{"formula": "Y3Fe2Ru7", "sg": "#166", "xc": "ML-r²SCAN", "C_abs/V of a small sphere in water (700–1350 nm) [μm²/μm³]": 2.86}
{"formula": "Sc4Rh2MgAl", "sg": "#166", "xc": "ML-r²SCAN", "C_abs/V of a small sphere in water (700–1350 nm) [μm²/μm³]": 9.1}
{"formula": "Ni2RuGa3", "sg": "#63", "xc": "ML-r²SCAN", "C_abs/V of a small sphere in water (700–1350 nm) [μm²/μm³]": 5.82}
{"formula": "Mg3AlO", "sg": "#63", "xc": "ML-r²SCAN", "C_abs/V of a small sphere in water (700–1350 nm) [μm²/μm³]": 3.40}